# Estimates from a network trained on simulations for materials that may not exist (not first-principles results)

HfSn₄O₁₀ (P1̄) by ML-r²SCAN shifted to the HSE06 gap → reciprocal dispersive power 36.8
CsLaU2O8 (P-3m1) by ML-r²SCAN shifted to the HSE06 gap → reciprocal dispersive power 24.3
CsThSe₂Cl (P2₁/m) by ML-r²SCAN shifted to the HSE06 gap + spin-orbit coupling → reciprocal dispersive power 11.9
CsInAs₂Se₃S₄ (C2) by ML-r²SCAN+rVV10 shifted to the HSE06 gap → reciprocal dispersive power 8.3
Ca₂B₂O₅ (Pnma) by ML-r²SCAN+U shifted to the HSE06 gap → reciprocal dispersive power 66
K₁₂Sr₂CdI₁₈ (P4̄3n) by ML-r²SCAN+rVV10 shifted to the HSE06 gap → reciprocal dispersive power 23.3
C18H28Cl4N4Ga10Se2Zn (P-1) by ML-r²SCAN+rVV10 shifted to the HSE06 gap → reciprocal dispersive power 21.1
(C6H18P2)Cl2 (P-1) by ML-r²SCAN+rVV10 shifted to the HSE06 gap → reciprocal dispersive power 44.5
IrPtBr₂Cl₄ (Pm) by ML-r²SCAN+rVV10 shifted to the HSE06 gap → reciprocal dispersive power 6.5
Li₂Cr₂PbS₆ (C2/m) by ML-r²SCAN shifted to the HSE06 gap → reciprocal dispersive power 6.6
Sr₂Zr₃Pt₂Pb₃O₁₅ (P1) by ML-r²SCAN shifted to the HSE06 gap → reciprocal dispersive power 18.9
K₂HfI₂Br₄ (C2/m) by ML-r²SCAN+rVV10 shifted to the HSE06 gap → reciprocal dispersive power 16.5
Cd₂P₂O₇ (C2/m) by ML-r²SCAN shifted to the HSE06 gap → reciprocal dispersive power 66
Ba₄Sr₂Np₃Tl₉O₁₈ (P1̄) by ML-r²SCAN shifted to the HSE06 gap → reciprocal dispersive power 15.2
CsMg₃AlV₃H₅O₁₄ (Cc) by ML-r²SCAN shifted to the HSE06 gap → reciprocal dispersive power 32.6
SrGeOF₂ (C2/m) by ML-r²SCAN+rVV10 shifted to the HSE06 gap → reciprocal dispersive power 23.7